Approximate values from a learned model for real and hypothetical materials (not calculations):

Compound, Functional, Remark, Formation energy per atom (E_form) [eV per atom]
"amorphous nickel-titanium-boron (50 at.% Ni, 16 at.% Ti and 34 at.% B)", ML-r²SCAN, a learned potential made the glass, -0.33
"amorphous niobium-iron-boron (47 at.% Nb, 31 at.% Fe and 22 at.% B)", ML-r²SCAN, a learned potential made the glass, -0.04
amorphous Zn69Zr16P15 oxide, ML-r²SCAN+rVV10, a learned potential made the glass, -2.22
"amorphous tantalum-copper-platinum-boron (56 at.% Ta, 29 at.% Cu, 8 at.% Pt and 7 at.% B)", ML-r²SCAN, a learned potential made the glass, 0.01